Values estimated by a neural network (not simulated directly)

Q: What does ML-r2SCAN+rVV10 give for MgIn2SnN4 (I-42m)?
A: The conduction-band effective mass parallel to the ab plane is 0.11 m0.

Task: estimate the ML-r2SCAN+rVV10 result for NaCuCdS2 (P3m1).
Answer: conduction-band effective mass parallel to the ab plane 0.18 m0

Q: What does ML-DFT-r2SCAN give for K3Bi(PO4)2 (P-3m1)?
A: The conduction-band effective mass parallel to the ab plane is 0.6 m0.

Task: estimate the ML-r2SCAN+rVV10 result for Mg4O2SeS (I-42m).
Answer: conduction-band effective mass parallel to the ab plane 0.3 m0

Task: estimate the ML-r2SCAN+rVV10 result for Rb6Ca2ZnAt12 (I4/mmm).
Answer: conduction-band effective mass parallel to the ab plane 0.3 m0

Q: What does ML-r2SCAN+rVV10 give for IrSCl (P3m1)?
A: The conduction-band effective mass parallel to the ab plane is 1.1 m0.

Q: What does ML-DFT-r2SCAN give for Ba5Nb3O3F20 (I41/a)?
A: The conduction-band effective mass parallel to the ab plane is 46 m0.

Task: estimate the ML-r2SCAN+U result for KBa2Ni2F11 (I4/mmm).
Answer: conduction-band effective mass parallel to the ab plane 5 m0

Q: What does ML-DFT-r2SCAN give for SrNb2O3(PO4)2 (R-3m)?
A: The conduction-band effective mass parallel to the ab plane is 0.7 m0.

Task: estimate the ML-r2SCAN+rVV10 result for Ba3Ca3P3N (R-3).
Answer: conduction-band effective mass parallel to the ab plane 0.6 m0

Task: estimate the ML-DFT-r2SCAN result for AcScO2S (P4mm).
Answer: conduction-band effective mass parallel to the ab plane 0.8 m0

Q: What does ML-DFT-r2SCAN give for RbSc3Hf2N6 (P63/mmc)?
A: The conduction-band effective mass parallel to the ab plane is 0.5 m0.

Task: estimate the ML-DFT-r2SCAN result for K2Bi4O7 (P-31m).
Answer: conduction-band effective mass parallel to the ab plane 0.6 m0

Q: What does ML-r2SCAN+rVV10 give for RbLi4Br5 (I4/m)?
A: The conduction-band effective mass parallel to the ab plane is 0.4 m0.

Task: estimate the ML-DFT-r2SCAN result for Li2Y3AmZr2O13 (R-3).
Answer: conduction-band effective mass parallel to the ab plane 17 m0

Task: estimate the ML-r2SCAN+U result for RbV(SO4)2 (P-3).
Answer: conduction-band effective mass parallel to the ab plane 6 m0